Estimates, from a fitted model

For each compound: ML-estimated bandgap [electron-volts]; ML-estimated Debye temperature [kelvin]; ML-estimated shear modulus [GPa]; ML-estimated T_m [kelvin]; ML-estimated Young's modulus [GPa]
Zn0.11Mn0.89Ga2Se4 | 2.53, 238, 21, 1300, 55
Al0.02Ga1.98O3 | 4.97, 561, 80, 2000, 224
Ba2AgGe3 | 0.33, 234, 29, 1300, 71
CsHS | 4.45, 150, 7.3, 620, 18.7
MgGeP2 | 2.08, 400, 33, 1300, 87
Ti0.23Al0.77N | 3.06, 915, 150, 2500, 370
AgIn1.95Al0.05Se3I | 1.64, 154, 12, 1100, 31.4
CoFS | 1.92, 380, 43, 1200, 110
Ba0.98Mn0.02IF | 5.21, 184, 16, 1200, 39.2
RbB5.6133O0.0567 | 2.04, 760, 100, 2100, 242
Na4Re6S11 | 1.16, 224, 24, 1300, 62
Se0.45Te0.55 | 0.93, 154, 14, 620, 37.8
Eu2Te6Ge2MnO | 0.96, 164, 15, 1000, 39.1
CsNaY2Se4 | 3.01, 233, 24, 1700, 60
SrSnHgSe4 | 2.06, 171, 16, 1100, 41.5
Rb3Nb2P5Se18 | 1.75, 151, 8, 890, 21.1